Machine-learning estimates for real and hypothetical materials (not first-principles results).

Compound, Theory, Remark, n-type Schottky barrier [eV]
monolayer HfSe2 on Ni(111), ML-r2SCAN+rVV10 with HSE06 band edges, this method failed a lab check, 0.23
ZrC(100)/SnO monolayer contact, ML-r2SCAN+rVV10 with HSE06 band edges, this method failed a lab check, 1.81
Ag(100)/SnSe2 monolayer contact, ML-r2SCAN+rVV10 with HSE06 band edges, this method failed a lab check, 0.01
Nb(110)/arsenene monolayer contact, ML-r2SCAN+rVV10 with HSE06 band edges, this method failed a lab check, 0.86
monolayer ZrNCl on Tl(10-10), ML-r2SCAN+rVV10 with HSE06 band edges, this method failed a lab check, 0.13
Pd(111)/HfSe2 monolayer contact, ML-r2SCAN+rVV10 with HSE06 band edges, this method failed a lab check, 0.40
MoSi2(110)/α-In2Se3 monolayer (tetrahedral In down) contact, ML-r2SCAN+rVV10 with HSE06 band edges, this method failed a lab check, 0.15
RhTe2/MoS2 monolayer contact, ML-r2SCAN+rVV10 with HSE06 band edges, this method failed a lab check, 0.81
monolayer α-In2Se3 (tetrahedral In down) on IrTe2, ML-r2SCAN+rVV10 with HSE06 band edges, this method failed a lab check, 0.96
ZrTe2/HfSe2 monolayer contact, ML-r2SCAN+rVV10 with HSE06 band edges, this method failed a lab check, 0.31
monolayer MoS2 on Ni(111), ML-r2SCAN+rVV10 with HSE06 band edges, this method failed a lab check, 0.77
ZrTe2/SnSe monolayer contact, ML-r2SCAN+rVV10 with HSE06 band edges, this method failed a lab check, 1.46
Td-WTe2/GeSe monolayer contact, ML-r2SCAN+rVV10 with HSE06 band edges, this method failed a lab check, 1.45
Re(0001)/phosphorene monolayer contact, ML-r2SCAN+rVV10 with HSE06 band edges, this method failed a lab check, 0.54
monolayer MoSe2 on NbS2, ML-r2SCAN+rVV10 with HSE06 band edges, this method failed a lab check, 1.76
Ga(010)/MoS2 monolayer contact, ML-r2SCAN+rVV10 with HSE06 band edges, this method failed a lab check, 0.53
Ru(0001)/WSe2 monolayer contact, ML-r2SCAN+rVV10 with HSE06 band edges, this method failed a lab check, 0.84
Ti(0001)/MoSe2 monolayer contact, ML-r2SCAN+rVV10 with HSE06 band edges, this method failed a lab check, 0.78
CuZn(110)/Bi2Se3 monolayer contact, ML-r2SCAN+rVV10 with HSE06 band edges, this method failed a lab check, -0.81
monolayer Sb2Te3 on MoSi2(110), ML-r2SCAN+rVV10 with HSE06 band edges, this method failed a lab check, -0.24
CoSi2(110)/BiOBr monolayer contact, ML-r2SCAN+rVV10 with HSE06 band edges, this method failed a lab check, -0.16
Pd(110)/SnS monolayer contact, ML-r2SCAN+rVV10 with HSE06 band edges, this method failed a lab check, 0.95
MoSi2(110)/HfSe2 monolayer contact, ML-r2SCAN+rVV10 with HSE06 band edges, this method failed a lab check, 0.22
Zn(10-10)/MoTe2 monolayer contact, ML-r2SCAN+rVV10 with HSE06 band edges, this method failed a lab check, 0.61